Estimated by a model fitted to DFT

According to estimated HSE06, the nearest-neighbour pair of a single Ta atom replacing W and the Ti_W substitutional defect in bulk 2H-WS2 has a binding energy of the complex formed via Ta_W(-1) + Ti_W(-2) → Ta_W–Ti_W(-3) of -1.18 eV.
According to surrogate HSE06, a Br atom occupying an O site paired with a La_Hf substitution in HfO2 (space group Pca21) has a pair binding energy (Br_O(-1) + La_Hf(-1) → Br_O–La_Hf(-2)) of 0.47 eV.
According to ML-HSE06, a nearest-neighbor pair of a Ga_i interstitial and a Ga atom at an interstitial site in wurtzite GaN has an association energy for Ga_i(+1) + Ga_i(+1) → Ga_i–Ga_i(+2) of 0.58 eV.
At the estimated HSE06 level, a Be interstitial paired with interstitial H in 3C-SiC (space group F-43m) shows a binding energy of the neutral pair of 2.79 eV.
According to ML-predicted HSE06, a complex of a K_i interstitial and a Si_i interstitial in silicon has an energy gain upon K_i(+1) + Si_i(+2) → K_i–Si_i(+3) of -0.37 eV.
At the estimated HSE06 level, Be at an Al site paired with Ca on the Al site in zinc-blende AlAs shows a binding energy for all-neutral constituents of 0.63 eV.
According to surrogate HSE06, As on O's site next to Sn on Si's site in α-quartz SiO2 has a binding energy for all-neutral constituents of 0.85 eV.
According to ML-predicted HSE06, Li on Al's site next to Sn on Al's site in α-Al2O3 has an energy released by the reaction Li_Al(-2) + Sn_Al(-1) → Li_Al–Sn_Al(-3) of -0.57 eV.